Machine-learning estimates, not calculations

Crystal, Symmetry, Case, Method, Migration barrier [eV]
3C-SiC, -, "vacancy-assisted diffusion of substitutional ruthenium on carbon sites, q = 0", estimated HSE06, 5.14
rutile GeO₂, -, "vacancy-assisted diffusion of substitutional nitrogen on oxygen sites, q = -1", estimated r²SCAN, 4.24
GaAs, F-43m, "Te migration by the vacancy mechanism, zinc-blende, on As's site, paired with a vacancy of As, charge 0", estimated r²SCAN, 2.97
zinc-blende ZnTe, -, "tantalum interstitial migration, q = +3", estimated r²SCAN, 1.48
C, Fd-3m, "Zr migration by the interstitial mechanism, diamond-cubic, charge +2", ML-r²SCAN, 2.65
InP, F-43m, "Nb migration by the vacancy mechanism, zinc-blende, on In's site, paired with a vacancy of In, charge -1", ML-predicted r²SCAN, 1.81
hexagonal BN, -, "chromium interstitial migration, q = +3", ML-predicted r²SCAN, 0.87
ZnS, F-43m, "Mo migration by the interstitial mechanism, zinc-blende, charge +2", ML-estimated r²SCAN, 1.07
fcc Rh, -, vacancy-assisted diffusion of substitutional zirconium on rhodium sites, ML-r²SCAN, 1.88
bulk 2H-WS₂, -, "chlorine interstitial migration, q = +1", estimated HSE06, 1.29
ZnSe, F-43m, "Sn migration by the interstitial mechanism, zinc-blende, charge +4", surrogate HSE06, 1.77
hexagonal La₂O₃, -, "tin interstitial migration, q = +2", surrogate r²SCAN, 1.17
monoclinic ZrO₂, -, "antimony interstitial migration, q = +3", ML-r²SCAN, 2.41
rutile TiO₂, -, "gold interstitial migration, q = -1", estimated r²SCAN, 1.08
bixbyite In₂O₃, -, "tungsten interstitial migration, q = +4", surrogate r²SCAN, 1.75
GaSb, F-43m, "Ge migration by the vacancy mechanism, zinc-blende, on Ga's site, paired with a vacancy of Ga, charge 0", ML-estimated HSE06, 1.68
ordered ferroelectric HfZrO₄, -, "arsenic interstitial migration, q = +3", surrogate r²SCAN, 2.05
fluorite-type CaF₂, -, "arsenic interstitial migration, q = +1", ML-HSE06, 1.19
tetragonal SnO, -, "titanium interstitial migration, q = +1", ML-predicted r²SCAN, 0.93
wurtzite AlN, -, "hafnium interstitial migration, q = +2", ML-r²SCAN, 1.89
Y2O3, Ia-3, "Te migration by the interstitial mechanism, bixbyite, charge 0", estimated r²SCAN, 1.11
YOF, R-3m, "Pd migration by the interstitial mechanism, rhombohedral, charge 0", surrogate r²SCAN, 1.18